# Surrogate-model predictions for materials that may not exist (not simulated directly)

Within ML-r2SCAN+rVV10, MgAl3Si4Ag5Se16 (space group C2/c, monoclinic) is found to have a rate of change of the band gap with pressure of 44 meV/GPa.

Within ML-r2SCAN meta-GGA, GaZn3AgTe5 (space group P1, triclinic) is found to have a rate of change of the band gap with pressure of 83 meV/GPa.

Within ML-r2SCAN meta-GGA, GaYO3 (space group Pm, monoclinic) is found to have a rate of change of the band gap with pressure of 49 meV/GPa.

Within ML-r2SCAN+rVV10, Sn2Se3O (space group Pmn21, orthorhombic) is found to have a rate of change of the band gap with pressure of -34 meV/GPa.

Within ML-r2SCAN+rVV10, Ca2BaSb2 (space group P-3m1, trigonal) is found to have a rate of change of the band gap with pressure of -45 meV/GPa.

AgBiS2 (silver bismuth sulfide) (space group R3m, rhombohedral) was studied in ML-r2SCAN+rVV10, where its rate of change of the band gap with pressure equals -1 meV/GPa.

Within ML-r2SCAN meta-GGA, MoFr3H8 (space group I-42m, tetragonal) is found to have a rate of change of the band gap with pressure of 5 meV/GPa.